A fitted model's guesses for known or invented materials:

With ML-r2SCAN, we obtain for IrGa4Y3Ca24Sr (Cmcm, no. 63) a plasma frequency of 1.55 eV.
With ML-r2SCAN, we obtain for Zn4Ni10PtAu5 (Imm2) a plasma frequency of 4.21 eV.
With ML-r2SCAN, we obtain for Al6V6Ga2IrAu (C2/m) a plasma frequency of 2.06 eV.
With ML-r2SCAN, we obtain for Sr3Cu12As2P6Au (P4/mmm, no. 123) a plasma frequency of 3.73 eV.
With ML-r2SCAN, we obtain for Cu2V10Al17Y (Amm2, no. 38) a plasma frequency of 1.58 eV.
Calculations on Pd2FeY (P21/m, no. 11) with ML-r2SCAN yield a plasma frequency of 3.24 eV.
Calculations on Ta5TiC3 (C2/m, no. 12) with ML-r2SCAN yield a plasma frequency of 3.69 eV.
Calculations on Ca10Nb5O14C5 (C2/m) with ML-r2SCAN yield a plasma frequency of 1.38 eV.
With ML-r2SCAN, we obtain for Ca2SnS (R-3m) a plasma energy in r2SCAN of 4.34 eV.
With ML-r2SCAN, we obtain for Ag20NiZn3Ca2 (Fmmm, no. 69) a plasma frequency of 5.42 eV.
With ML-r2SCAN, we obtain for In2BaGe2 (Cmcm, no. 63) a plasma frequency of 2.12 eV.
With ML-r2SCAN, we obtain for Pt3Pd8CuIn3Ca3 (Cmmm, no. 65) a plasma frequency of 3.86 eV.
With ML-r²SCAN, from the Fermi surface, we obtain for HfSc3N4 (Pm-3m, no. 221) a mean plasma frequency of 5.08 eV.
With ML-r2SCAN, we obtain for Cu12YLa2Ca2BaGe12 (P4/mmm, no. 123) a plasma frequency of 4.09 eV.
With ML-r2SCAN, we obtain for Ir4Ni (I4/m, no. 87) a plasma frequency of 5.17 eV.
With ML-r2SCAN, we obtain for Ag3CuY4 (P-6m2, no. 187) a plasma frequency of 3.48 eV.
With ML-r2SCAN, we obtain for In5Si (Cmcm, no. 63) a plasma frequency of 7.10 eV.
With ML-r2SCAN, we obtain for Y2Sb2Pt (C2/c, no. 15) a plasma frequency of 1.48 eV.
With ML-r2SCAN, we obtain for Ni6Cu9Ga5Zn10 (Pmma, no. 51) a plasma frequency of 5.39 eV.
With ML-r2SCAN, we obtain for ZnPtPdHf (I-4m2, no. 119) a plasma frequency of 2.22 eV.
Calculations on Mg3Sc3ZnGeAu24 (Pm, no. 6) with ML-r2SCAN yield a plasma frequency of 4.29 eV.
Calculations on GaVMn2CeSi4 (P63/mmc, no. 194) with ML-r2SCAN yield a plasma frequency of 1.78 eV.
Calculations on InZn2Hf2 (Cmmm, no. 65) with ML-r2SCAN yield a plasma frequency of 3.64 eV.
Calculations on ReV4MnSm4H (C2/m, no. 12) with ML-r2SCAN yield a plasma frequency of 1.80 eV.
Calculations on Mn9Hf2Sn (P63/mcm, no. 193) with ML-r2SCAN yield a plasma frequency of 1.50 eV.
Calculations on Sc2RhGe3 (Cm) with ML-r2SCAN yield a plasma frequency of 3.42 eV.
With ML-r2SCAN, we obtain for MnInTi (Imma, no. 74) a plasma frequency of 3.04 eV.
With ML-r2SCAN, we obtain for Mg6YSc (P4/mmm) a plasma frequency of 3.95 eV.
With ML-r2SCAN, we obtain for TaPd2Au (Pmmn) a plasma frequency of 4.01 eV.
Calculations on Mg5Ga3Cu5 (Pm-3m) with ML-r2SCAN yield a plasma frequency of 6.46 eV.
With ML-r2SCAN, we obtain for CuMnLuB2 (I-4m2, no. 119) a plasma frequency of 3.83 eV.
With ML-r2SCAN, we obtain for Ti3NbRu4 (Pmmm) a plasma frequency of 4.43 eV.